Estimates, from a fitted model

# ML-estimated fundamental gap [eV]; ML-estimated static dielectric constant; ML-estimated heat of formation [eV/atom]; ML-estimated Young modulus [GPa]
Cd12Si17(B4O29)2 is 5.35 8.5 -2.62 150
Sm1.8Tb0.2O3 is 4.86 17.3 -3.78 160
Ca₀.₀₁Co₀.₉₉Si₃P₃ is 1.44 20.4 -0.39 210
CuIn₀.₃₇Al₀.₆₃Te₂ is 1.57 10.6 -0.41 58
Sn₀.₉₉Fe₀.₀₂In₀.₀₀₁₂Ga₀.₀₁₈₈Te is 0.25 122 -0.29 57
La₃CdSnAs₅ is 0.44 26.1 -1.07 90
SmCdAsO is 1.67 25.7 -1.91 100
BaLiErS₃ is 3.30 13.1 -2.22 78